Machine-learning estimates, not calculations

Compound & Theory & Remark & Work of separation [J/m2] \\
\hline
Pm-3m Na3OCl(110) on F-43m InAs(110) & ML-r²SCAN+rVV10 & - & 1.1 \\
Nd(0001) deposited on Sr(101̄0) & ML-r²SCAN+rVV10 & - & 1.1 \\
hexagonal NbN(101̄0) deposited on CaGa₄O₇(100) & ML-r²SCAN+rVV10 & this method failed a lab check: work of separation & 1.6 \\
P63/mmc WB2(0001) on Fm-3m TiN(100) & ML-r²SCAN+rVV10 & - & 3 \\
P63/mmc C(0001) on Pm-3m CsBr(100) & ML-r²SCAN+rVV10 & this method failed a lab check: work of separation & 0.1 \\
β-Co(100) deposited on Ti₅Si₃(101̄0) & ML-r²SCAN+rVV10 & - & 5.2 \\
TaSi₂(101̄1) deposited on CoGe(100) & ML-r²SCAN+rVV10 & - & 3.1 \\
HfSe₃(101̄) deposited on InI(010) & ML-r²SCAN+rVV10 & - & 0.4 \\
WSi₂(101) deposited on NbP(101) & ML-r²SCAN+rVV10 & - & 3.1 \\
PtCoO₂(0001) deposited on CaCd₂Sb₂(011̄1) & ML-r²SCAN+rVV10 & this method failed a lab check: work of separation & 3.1 \\
ZrTe₃(101̄) deposited on TiRe(110) & ML-r²SCAN+rVV10 & - & 2.7 \\
Ru(0001) deposited on TiSb₂(101) & ML-r²SCAN+rVV10 & - & 3.3 \\
Au(001)/RuO₂(100) (rutile type) & ML-r²SCAN+rVV10 & this method has passed no lab check, and failed one on pairs that react & 1 \\
Fd-3m HfMo2(100) on Pm-3m ScPd3(100) & ML-r²SCAN+rVV10 & - & 4.3 \\
NbC(100) deposited on RbI(100) & ML-r²SCAN+rVV10 & this method failed a lab check: work of separation & 0.3 \\
Fm-3m PbSe(100) on R-3m RbSmS2(10-14) & ML-r²SCAN+rVV10 & - & 0.7 \\